Output of a DFT surrogate for possibly hypothetical materials (not first-principles results):

| crystal | symmetry | theory | 700–1350 nm absorption cross section per volume of a sphere in water in the small-particle limit [μm²/μm³] |
|---|---|---|---|
| Ba2Pt4Sc3Ga | P-4m2 | ML-DFT (r2SCAN) | 6.4 |
| SrMg7Ge2Rh3Au2 | P4/mmm, No. 123 | ML-DFT (r2SCAN) | 4.7 |
| Nb2CSe2 | R-3m, No. 166 | ML-r2SCAN+rVV10 | 6.8 |
| Nd5Bi3 | P6_3/mcm, No. 193 | ML-r2SCAN+rVV10 | 7.6 |